ML-r²SCAN predicts that cubic Ba8AgN2 in Im-3m, #229 has a θ_D (from mean phonon frequency) of 180 K.

ML-r2SCAN+rVV10 predicts that monoclinic RhSbSe4 in C2/m, #12 has a θ_D (from mean phonon frequency) of 309 K.

ML-r²SCAN predicts that tetragonal Sr2CuO2F2 in I4/mmm, #139 has a θ_D (from mean phonon frequency) of 474 K.

ML-r²SCAN gives GdMoO4Br in C2/m a θ_D (from mean phonon frequency) of 608 K.

ML-r²SCAN predicts that orthorhombic KNa2ScO3 in Pmm2, #25 has a θ_D (from mean phonon frequency) of 526 K.

ML-r2SCAN+rVV10 gives triclinic BaNp3S6 in P-1, #2 a θ_D (from mean phonon frequency) of 318 K.

ML-r²SCAN gives TaRuSb in F-43m a θ_D (from mean phonon frequency) of 326 K.

ML-r2SCAN+rVV10 gives tetragonal Ga4SiSb2Te in I-42m, #121 a θ_D (from mean phonon frequency) of 320 K.

ML-r²SCAN predicts that tetragonal Li6MoN4 in P42/nmc, #137 has a θ_D (from mean phonon frequency) of 852 K.

ML-r2SCAN+rVV10 gives orthorhombic C4Li2O3 in P212121, #19 a θ_D (from mean phonon frequency) of 1203 K.

ML-r2SCAN+U predicts that H24Ru11C11S2N4O2 in P21 has a θ_D (from mean phonon frequency) of 1733 K.

ML-r2SCAN+rVV10 predicts that C8H5FO4 in P21/m has a θ_D (from mean phonon frequency) of 1927 K.

ML-r2SCAN+rVV10 gives rhombohedral Si5Sb6O19 in R-3, #148 a θ_D (from mean phonon frequency) of 844 K.

ML-r²SCAN predicts that orthorhombic LuSc3O6 in Cmc21, #36 has a θ_D (from mean phonon frequency) of 684 K.

ML-r²SCAN predicts that monoclinic PbCdOCl2 in P21/c, #14 has a θ_D (from mean phonon frequency) of 330 K.

ML-r²SCAN predicts that orthorhombic GeInZrSe3 in Cmcm, #63 has a θ_D (from mean phonon frequency) of 235 K.